Properties predicted by machine learning for real and hypothetical materials (not calculations):

formula	symmetry	system	functional	ionization energy [eV]
HBr (011)	Pnma, orthorhombic	-	ML-r²SCAN	7.62
Cd3Hg3Te2Se2S2	P21/c	(11-1) surface	ML-r²SCAN+rVV10	5.63